Output of a DFT surrogate for materials that may not exist:

When CuPd (110) on BeO (10−10) is calculated with ML-r²SCAN+rVV10 with HSE06 band edges, the electron barrier is 5.64 eV.
We ran ML-r²SCAN on glassy Co91Zr9 (remark: a learned potential made the glass; the modulus is about 15% above a fully relaxed glass's) and found that its Young's modulus is 151 GPa.
We ran ML-r²SCAN on an isolated Ni solute atom in fcc indium metal and found that its heat of solution from its element is 0.85 eV.
When the KSbO3–La0.5Bi0.5Al0.25In0.75O3 heterointerface, strained to NaTa0.75Nb0.25O3 (001) is calculated with an ML model of a dielectric-dependent hybrid with spin–orbit coupling (remark: this method failed a lab check), the hole barrier from the first layer into the second is -1.39 eV.